Surrogate-model predictions for real and hypothetical materials (not first-principles results):

According to ML-rev-vdW-DF2, PoTe$_{12}$W$_{3}$O$_{48}$ (P-4m2) has a formation energy of -1.17 eV per atom.
According to ML-DFT (r2SCAN), Hf$_{2}$TaO$_{2}$N$_{3}$ (Cmcm) has a formation energy of -2.39 eV per atom.
According to ML-r2SCAN with HSE06's shift, amorphous Al50Ta30Zr20 oxide (remark: a learned potential made the glass; this method failed a lab check) has an estimated Tauc gap of 4.98 eV.
At the ML-DFT (r2SCAN) level, the (101) facet of Ni$_{3}$Pd intermetallic (Pmm2) shows a surface energy of 1.87 J/m².
At the ML-r2SCAN+rVV10 level, Zr$_{2}$TiGeO$_{8}$ (I-4) shows a mean electron effective mass of 3.4 electron masses.
At the ML-DFT (r2SCAN) level, amorphous Sb58Y32La10 oxynitride with 15% N (remark: a learned potential made the glass) shows a formation energy of -2.25 eV/atom.
At the ML-r2SCAN+rVV10 with HSE06 band edges level, F-43m ZnTe(110) on F-43m NbRuSb(110), fit 2 shows a valence offset (film less substrate) of -0.77 eV.
At the ML-r2SCAN+rVV10 level, ilmenite-type CaSnO$_{3}$(0001) on top of PbSe(100) (remark: this method failed a lab check) shows a work of separation of 0.58 J/m².
At the ML-r2SCAN+rVV10 level, a Pb(001) coating on rhombohedral perovskite-type LaAlO$_{3}$(10−10) (remark: this method failed a lab check) shows a work of separation of 0.44 J/m².
At the ML-r2SCAN+rVV10 level, glassy germanium-antimony-selenium (32 at.% Ge, 17 at.% Sb and 51 at.% Se) (remark: a learned potential made the glass) shows a density of 4.94 g/cm³.
At the ML-hybrid DFT (HSE06) level, Nb at the Sn position (Nb$_{\mathrm{Sn}}$) in Ba$_{3}$Sn$_{2}$ intermetallic (P4$_{3}$2$_{1}$2) (remark: further charges may be stable) shows a transition level above valence band (+1/0) of 0.33 eV.
At the ML-r2SCAN+rVV10 with HSE06 band edges level, Im-3m Li(100) on Cmcm DyCl3(010) (remark: this method failed a lab check; 4f levels left out) shows an electron barrier of 0.19 eV.